{"compound": "Sr2PH", "space_group": "R-3m", "method": "ML-hybrid DFT (HSE06)", "electronic polarizability α_e [Å³ per formula unit]": 15.0}
{"compound": "KBa4(AlO3)3", "space_group": "Ama2", "method": "ML-DFT (r2SCAN)", "electronic polarizability α_e [Å³ per formula unit]": 29.0}
{"compound": "Mn2Ce3Sr9B6O34", "space_group": "C2/m", "method": "ML-hybrid DFT (HSE06)", "electronic polarizability α_e [Å³ per formula unit]": 61.5}
{"compound": "Sn3V2Ba4As2O20", "space_group": "P312", "method": "ML-hybrid DFT (HSE06)", "electronic polarizability α_e [Å³ per formula unit]": 46.5}
{"compound": "LuGdSO6", "space_group": "R-3c", "method": "ML-hybrid DFT (HSE06)", "electronic polarizability α_e [Å³ per formula unit]": 11.0}
{"compound": "strontium calcium titanium oxide (SrCaTi2O6)", "space_group": "Cmcm", "method": "ML-hybrid DFT (HSE06)", "electronic polarizability α_e [Å³ per formula unit]": 16.1}
{"compound": "Zr2Li14TeS10", "space_group": "Pmn2_1", "method": "ML-DFT (r2SCAN)", "electronic polarizability α_e [Å³ per formula unit]": 54.6}
{"compound": "potassium cerium sulfide (KCeS2)", "space_group": "R-3m", "method": "ML-hybrid DFT (HSE06)", "electronic polarizability α_e [Å³ per formula unit]": 13.7}
{"compound": "GaZnRbK2As4", "space_group": "I-4", "method": "ML-r²SCAN and r²SCAN+rVV10", "electronic polarizability α_e [Å³ per formula unit]": 37.4}
{"compound": "Na2OHI", "space_group": "Pnma", "method": "ML-hybrid DFT (HSE06)", "electronic polarizability α_e [Å³ per formula unit]": 9.2}
{"compound": "Sr4AsNTe", "space_group": "P-4m2", "method": "ML-hybrid DFT (HSE06)", "electronic polarizability α_e [Å³ per formula unit]": 31.5}
{"compound": "Mn2Ag2GeS6", "space_group": "C2/m", "method": "ML-hybrid DFT (HSE06)", "electronic polarizability α_e [Å³ per formula unit]": 37.1}
{"compound": "RhPSe", "space_group": "P213", "method": "ML-DFT (r2SCAN)", "electronic polarizability α_e [Å³ per formula unit]": 10.0}
{"compound": "YCa2SbO6", "space_group": "P2_1/c", "method": "ML-DFT (r2SCAN)", "electronic polarizability α_e [Å³ per formula unit]": 14.8}
{"compound": "zinc indium gallium oxide (Zn8In3Ga5O20)", "space_group": "Cc", "method": "ML-DFT (r2SCAN)", "electronic polarizability α_e [Å³ per formula unit]": 43.6}
{"compound": "NiSe2O7", "space_group": "P2_1", "method": "ML-hybrid DFT (HSE06)", "electronic polarizability α_e [Å³ per formula unit]": 13.4}
{"compound": "Cs3ScB2O6", "space_group": "P2_1/c", "method": "ML-hybrid DFT (HSE06)", "electronic polarizability α_e [Å³ per formula unit]": 19.6}
{"compound": "K4TeO5", "space_group": "I4/m", "method": "ML-hybrid DFT (HSE06)", "electronic polarizability α_e [Å³ per formula unit]": 15.1}
{"compound": "CaSc2O4", "space_group": "Pnma", "method": "ML-r²SCAN+U and HSE06", "electronic polarizability α_e [Å³ per formula unit]": 9.7}
{"compound": "InSr2AsO6", "space_group": "P2_1/c", "method": "ML-hybrid DFT (HSE06)", "electronic polarizability α_e [Å³ per formula unit]": 14.1}
{"compound": "PdSi3As2", "space_group": "P1", "method": "ML-hybrid DFT (HSE06)", "electronic polarizability α_e [Å³ per formula unit]": 22.5}
{"compound": "MnMoAs2O8", "space_group": "C2/m", "method": "ML-hybrid DFT (HSE06)", "electronic polarizability α_e [Å³ per formula unit]": 18.3}
{"compound": "mercury zinc selenide (HgZn4Se5)", "space_group": "R3m", "method": "ML-r²SCAN and r²SCAN+rVV10", "electronic polarizability α_e [Å³ per formula unit]": 37.6}
{"compound": "barium zirconium bromide (BaZrBr6)", "space_group": "C2/c", "method": "ML-r²SCAN and r²SCAN+rVV10", "electronic polarizability α_e [Å³ per formula unit]": 31.8}
{"compound": "anticotunnite Cs2S", "method": "ML-hybrid DFT (HSE06)", "electronic polarizability α_e [Å³ per formula unit]": 12.7}
{"compound": "gold gallium sulfide (AuGaS3)", "space_group": "P2_1/c", "method": "ML-hybrid DFT (HSE06)", "electronic polarizability α_e [Å³ per formula unit]": 17.4}
{"compound": "BiAs3Se6", "space_group": "P2_1/m", "method": "ML-r²SCAN and r²SCAN+rVV10", "electronic polarizability α_e [Å³ per formula unit]": 51.5}
{"compound": "chromium indium sulfide (CrInS6)", "space_group": "P-1", "method": "ML-r²SCAN and r²SCAN+rVV10", "electronic polarizability α_e [Å³ per formula unit]": 28.0}
{"compound": "gold magnesium gallium selenide (AuMg2GaSe4)", "space_group": "I-42m", "method": "ML-hybrid DFT (HSE06)", "electronic polarizability α_e [Å³ per formula unit]": 30.0}
{"compound": "calcium magnesium indium nitride (CaMg2In2N4)", "space_group": "Cm", "method": "ML-DFT (r2SCAN)", "electronic polarizability α_e [Å³ per formula unit]": 19.7}
{"compound": "Ag2AlCa3GeSbO10", "space_group": "P1", "method": "ML-hybrid DFT (HSE06)", "electronic polarizability α_e [Å³ per formula unit]": 24.6}
{"compound": "GaBaOP", "space_group": "Pca2_1", "method": "ML-DFT (r2SCAN)", "electronic polarizability α_e [Å³ per formula unit]": 13.1}